The following values are all machine-learning estimates of the named functional's results, rather than calculations or measurements. Some random noise has been added.

Q: What is the ML-predicted r2SCAN bulk-to-interface transfer energy (dopant energy at the best interface site minus that in the semiconductor) for an extra silver atom between lattice sites at the interface of Si (111) with an overlayer of Y (remark: an idealized interface)? A: -3.08 eV.
What does ML-predicted HSE06 give for the E_b for neutral pair from neutral constituents (isolated defects minus complex) of the phosphorus–manganese complex (P_Si–Mn_i) in zinc-blende GeSi (ordered mixed crystal)? 0.5 eV.
The total neutral-cluster binding energy obtained with ML-predicted HSE06 for the Te3SnV complex in diamond-cubic Ge is about 7.5 eV.
In the ML-predicted HSE06 description of Li on La's site next to interstitial Cr in hexagonal La2O3 (P-3m1), the E$_{bind}$ (neutral defects, isolated defects minus complex) is 5.8 eV.
In the ML-predicted HSE06 description of a substitutional Te dopant next to a substitutional C dopant in α-Ge, the E_bind (positive = bound) for neutral pair from neutral constituents is about 1.2 eV.
ML-predicted HSE06 attachment energy (one extra neutral interstitial joining a neutral cluster, positive if bound) for the Nb_i defect added to the dopant-decorated vacancy Al3V in diamond-cubic germanium (Fd-3m): 2.44 eV.
Applied to the Au-La pair (Au<sub>Ti</sub>–La<sub>Ti</sub>) in tetragonal SrTiO<sub>3</sub> (#140), ML-predicted HSE06 gives the binding energy (positive if they attract) (between neutral defects) as about 0.34 eV.
ML-predicted r2SCAN puts the relaxed interfacial work of separation for CaF₂ (111) coated with Co (0001), with 9.2 manganese atoms per square nanometre at the boundary (remark: not checked against measurements) at 0.6 J/m2.
When NiAl (110) in contact with B-ended ZrB₂ (0001) across an interface containing a sheet density of 6.9e14 sulfur atoms per cm² (remark: this method has passed no lab check, and failed one on pairs that react) is treated with ML-predicted r2SCAN+rVV10, the relaxed work of adhesion is 0.92 J/m2.
ML-predicted HSE06 predicts the binding energy (positive if they attract) (between neutral defects) for S on O's site next to Se on O's site in tetragonal SrTiO3 (I4/mcm) to be about -0.18 eV.
Q: What is the ML-predicted r2SCAN segregation energy (final minus initial energy as the dopant leaves the semiconductor interior for the best interface site) for an interface between CrGe (FeSi type) and Si (111) containing copper at an interstitial site (remark: an idealized interface)? A: -0.9 eV.
For the segregation energy (minimum dopant energy over interface sites minus its energy within the semiconductor) of boron substituting for Si placed at the VGe₂-on-Si (001) interface (remark: an idealized interface), ML-predicted r2SCAN yields about -0.52 eV.
For reference, the ML-predicted HSE06 binding energy (positive if they attract) (between neutral defects) for the Co$_\text{B}$–Fe$_\text{i}$ center in cubic BAs (F$\bar{4}$3m) is about 1.8 eV.
Property: interstitial detachment energy (cost of moving the added interstitial far from the cluster, all species neutral); system: a monovacancy with four S substituted in its first shell in diamond cubic Si (Fd-3m) with an extra chlorine atom between lattice sites attached; ML-predicted HSE06 value: 1.9 eV.
Applied to aluminum on the Si sublattice at the interface that Si (001) forms with VH₂ (relaxed from COD 1538936) (remark: an idealized interface), ML-predicted r2SCAN gives the best-site segregation energy (interface minus semiconductor interior) as -1.32 eV.
The binding energy of the complex for neutral pair from neutral constituents (energy cost of separating the pair) obtained with ML-predicted HSE06 for interstitial Cr next to interstitial Cu in zinc-blende SiGe (F-43m, an ordered alloy) is 0.5 eV.
Turning to the Sb (0001)/rutile-structured TiO₂ (110) boundary decorated with 8.4 atoms/nm² of oxygen (remark: this method failed a lab check: a work of adhesion's change between two substrates), the ML-predicted r2SCAN+rVV10 relaxed separation work (lower of the values for leaving the impurity on the film or on the substrate) amounts to 0.5 J/m2.
This section concerns a single antimony atom replacing Si placed at the Au-on-Si (001) interface (remark: an idealized interface), whose segregation energy (best interface site versus semiconductor bulk, negative values favour pile-up) in ML-predicted r2SCAN is -0.9 eV.
